Values estimated by a neural network for known or invented materials.

H8Se7S7Br2 (No. 4) by ML-r²SCAN+rVV10 -> elastic anisotropy index Aᵁ 0.79
Sr2MgP (No. 123) by ML-r2SCAN -> elastic anisotropy index Aᵁ 0.59
Ba3Sr2Pd (No. 71) by ML-r2SCAN -> elastic anisotropy index Aᵁ 0.69
Ba12La6Mg2Zn15Pd (No. 160) by ML-r2SCAN -> elastic anisotropy index Aᵁ 0.29
Mn4AgPd3Pt4 (I41/amd) by ML-r2SCAN -> elastic anisotropy index Aᵁ 0.77
PuScOs2Rh4 (Pmn21) by ML-r2SCAN -> elastic anisotropy index Aᵁ 0.269
W5CdB18 (P3m1) by ML-r2SCAN -> elastic anisotropy index Aᵁ 0.64
Ti8In4Ir9Pt3 (No. 123) by ML-r2SCAN -> elastic anisotropy index Aᵁ 0.30
Gd3UO7 (No. 63) by ML-r2SCAN -> elastic anisotropy index Aᵁ 0.34
Mn4Ir5Bi5 (No. 82) by ML-r2SCAN -> elastic anisotropy index Aᵁ 0.29
In2RhO4 (No. 74) by ML-r2SCAN -> elastic anisotropy index Aᵁ 0.96
Mg42NbAl3Si6Te (No. 63) by ML-r2SCAN -> elastic anisotropy index Aᵁ 0.186